Estimates, from a fitted model

Columns: ML-estimated band gap [eV]; ML-estimated melting point [K]
Si3O5 | 7.28, 1045
CdO$_{0.93}$F$_{0.07}$ | 2.70, 1572
KCsTb$_{2}$Se$_{4}$ | 2.88, 1670
(NH$_{4}$)$_{2}$SnBr$_{6}$ | 2.87, 470
Li$_{0.25}$Cu$_{1.75}$ZnSnS$_{4}$ | 1.48, 1216
Cd$_{3}$Te$_{2}$Cl$_{2}$ | 2.57, 908
Li$_{2}$In$_{2}$Ge$_{0.5}$Sn$_{0.5}$S$_{6}$ | 3.16, 1112
La$_{0.82}$In$_{0.18}$N | 1.55, 1881
Si$_{0.82}$Sn$_{0.18}$S$_{2}$ | 3.16, 1111
LiAsCl$_{2}$O$_{3}$ | 4.01, 492
MoSe$_{1.1}$Te$_{0.9}$ | 1.22, 1437
PrIn0.7As0.3S3 | 2.01, 1314
Mn4EuBaSb4 | 0.27, 1399
Zn$_{0.85}$Mn$_{0.15}$Ga$_{2}$Se$_{4}$ | 2.41, 1335
SnNaCsS3 | 2.82, 916
Ca$_{0.9}$Mg$_{0.1}$O (Fm-3m, no. 225) | 6.76, 2664